1. BiHfRb7S7 [Pnma, no. 62]: ML-r2SCAN+rVV10 mean κ_lat at room temperature with no phonon–isotope scattering (r2SCAN phonon BTE) 0.41 W m-1 K-1
2. CsRbK4P2 [P-1], temperature: 300: ML-r2SCAN mean κ_lat at room temperature with no phonon–isotope scattering (r2SCAN phonon BTE) 0.47 W m-1 K-1
3. RbCuTe [Imm2], temperature: 300: ML-r2SCAN+rVV10 mean κ_lat at room temperature with no phonon–isotope scattering (r2SCAN phonon BTE) 1.14 W m-1 K-1
4. Dy2O6Se [C2/c, no. 15], evaluated at temperature T = 300 K: ML-r2SCAN isotopically pure lattice thermal conductivity 3.9 W m-1 K-1